None of the values below was calculated or measured; each is a machine-learned estimate of what the named method would yield. Some random noise has been added.

The estimated HSE06 hybrid DFT pair binding energy (energy of the isolated neutral defects minus that of the neutral pair) for the nearest-neighbour configuration of one Si atom in place of a host S atom and Sc on the Mo sublattice in 1L MoS2 is 0.5 eV.
The estimated r2SCAN+rVV10 number for the relaxed separation work of a layer of Pt(111) on a substrate of SrMoO4(001) with S at 2.3 atoms per nm² sandwiched between them (remark: this method failed a lab check: a work of adhesion's change between two substrates) is 0.52 J m⁻².
For the binding energy of the complex (positive = bound) for neutral pair from neutral constituents for the F interstitial neighboring a Ti substitutional on La in rhombohedral lanthanum aluminium oxide, the estimated HSE06 hybrid DFT value is 6.7 eV.
Within estimated r2SCAN meta-GGA, the solute segregation energy (energy with the dopant at its preferred interface site less that with it in the semiconductor) for the Sb_Si substitutional defect placed at the Ta2B-on-Si(111) interface (remark: an idealized interface) comes to about -0.89 eV.
For an extra Hf atom between lattice sites where Nb3Sn (relaxed from COD 1523423) meets Si(110) (remark: an idealized interface), the estimated r2SCAN meta-GGA bulk-to-interface transfer energy (dopant energy at the best interface site minus that in the semiconductor) is -2.9 eV.
Applied to a single Hf interstitial at the interface of Sc2Pt (relaxed from COD 2106085) on Si(001) (remark: an idealized interface), estimated r2SCAN meta-GGA gives the solute segregation energy (energy with the dopant at its preferred interface site less that with it in the semiconductor) as -2.7 eV.
For an interstitial Fe atom neighboring a Se substitutional on O in rocksalt MgO, the estimated HSE06 hybrid DFT binding energy (positive if they attract) (between neutral defects) is 1.1 eV.
What does estimated r2SCAN meta-GGA give for the interface segregation energy (referenced to the dopant inside the semiconductor, negative if the best interface site attracts it) of the NbRh3/Si(001) heterointerface hosting a substitutional Ga atom (remark: an idealized interface)? about -1.1 eV.
The estimated HSE06 hybrid DFT neutral-interstitial binding energy for a cluster of one Sn substituted next to a vacancy in silicon (Si) after capturing the W interstitial is about 2.9 eV.
In estimated r2SCAN+rVV10, the relaxed work of adhesion associated with the Ag(111)/SrO-terminated SrTiO3(001) stack with Zr at 0.42 monolayer coverage between the layers (remark: this method failed a lab check: a work of adhesion's change between two substrates) is 2.7 J m⁻².
The estimated HSE06 hybrid DFT number for the complex binding energy for neutral pair from neutral constituents (isolated defects minus complex) of the (Pt(Ge) + Sr(Ge)) complex in zinc-blende SiGe (an ordered alloy) is about 1.2 eV.
